Properties predicted by machine learning for real and hypothetical materials:

[ML-r2SCAN+rVV10] Na₅GeP₃ [Pnma]: hole effective mass = 1.28 m0
[ML-HSE06] K₄Sr₄Cd₃Hg₃Te₁₂ [Cmc2₁], Li replacing Cd (remark: further charges may be stable): charge-state transition level (0/+1) referenced to the VBM = 0.10 eV
[ML-r2SCAN+U] C₁₂H₁₈Co₃N₄O₁₈ [P1̄]: K0 = 32.5 GPa
[ML-r2SCAN+rVV10] Si₃H₃CuN₂ [P2₁/c]: K0 = 32.2 GPa
[ML-r2SCAN+rVV10] Te₅₁Se₂₄Ge₁₆S₉ glass (remark: a learned potential made the glass): E_form = -0.02 eV atom⁻¹
[ML-r²SCAN] NiCu₂Au₅ [P4/mmm]: formation energy = 0.02 eV atom⁻¹
[ML-r2SCAN+rVV10 with HSE06 band edges] cubic YB₆(110) on top of rhombohedral LiRhO₂(0001) (remark: this method failed a lab check): n-type SBH = 1.09 eV
[an ML model of a dielectric-dependent hybrid + SOC] β-AlInₓGa₁₋ₓO₃ (x = 0.5)/β-(AlₓGa₁₋ₓ)₂O₃ (x = 0.375) interface, coherently strained to (010)-oriented β-Al₀.₅In₀.₅GaO₃ (remark: this method failed a lab check): valence band discontinuity ΔEv (positive if higher in the first layer) = -0.12 eV
[ML-r²SCAN] Ac₂Ti₂O₇ [Fd3̄m]: clamped-ion dielectric permittivity ε(∞) = 5.46
[ML-r2SCAN+rVV10] LaNbCoRhS3 [P3m1]: shear modulus μ = 43.5 GPa
[ML-r²SCAN] Ag2TiO3 [P-1], neutral O vacancy, O-rich: ΔEf = 2.96 eV
[ML-r²SCAN] Ca₂BiVO₆ [P2₁/c]: static k value = 43.1
[ML-r²SCAN] amorphous SiO₂/HfO₂ interface modified by an oxide layer of 75 at.% V and 25 at.% Be on a cation basis (remark: a learned potential made the glass; this method failed a lab check; the HfO2 is largely crystalline): shift in threshold voltage = -0.088 V
[ML-r2SCAN+rVV10] MnH28C21N10O5 [P-1] (remark: without LO-TO splitting): ω_max(Γ) = 3413 cm^-1
[ML-r2SCAN+U and HSE06] Li2B3ON3 [Pmm2]: static k value = 7.7
[ML-HSE06] LaTi₂ZnSnBiO₉ [P1̄], Bi-site vacancy (remark: further charges may be stable): charge-state transition level (0/+1) referenced to the VBM = 0.61 eV
[ML-r2SCAN+rVV10] CsTl₂IF₂ [P2₁/m]: hole effective mass = 1.61 m0
[ML-r2SCAN+rVV10] BaMn₂Bi₂ [P3̄m1], (0001)-oriented surface, from the bulk band edges: E_vac − E_VBM = 3.24 eV
[ML-r²SCAN] RhV/amorphous Al₂O₃ gate stack (remark: a learned potential made the glass): unrelaxed W_sep = 2.15 J m-2
[ML-r²SCAN] Y₁₂V₃Ga₂Ir₂Ru₁₁ [Pmmm]: estimated VBM–CBM gap = 0.00 eV
[ML-r²SCAN] GaNi₅Zn₆ [Cmmm]: ħω_p = 6.05 eV
[ML-r²SCAN] amorphous Ta54Si46 oxide (remark: a learned potential made the glass): E_form = -2.93 eV atom⁻¹
[ML-r²SCAN] ScGe₃C₂S₂ [P3m1], neutral S-site vacancy, S-rich chemical potentials: ΔEf = 2.74 eV
[ML-r²SCAN] Sr2Ca2Ga3Cu18Ge9 [I4/mcm]: ħω_p = 3.15 eV